Estimates, from a fitted model

Columns: ML-estimated index of refraction; ML-estimated high-frequency dielectric constant; ML-estimated bulk modulus [GPa]; ML-estimated H_V [GPa]
La3NaO5 2.01, 4.0, 100, 6.1
Be0.4Mg0.6Te 2.44, 5.6, 46, 1.86
Zn0.291Ba0.679Mg0.014Fe0.01Ca0.006CO3 1.69, 2.8, 64, 3.45
Ag6ClIO8Se2 2.06, 4.2, 45, 1.36
Cs2ZnH10Br4O5 1.60, 2.6, 14, 0.65
Na4Zn4SbClO8 1.75, 3.0, 72, 2.53
EuAs2CNCl18 1.79, 3.2, 9, 0.85
Cu2Ge2O17W4Y2 2.34, 5.1, 130, 9.3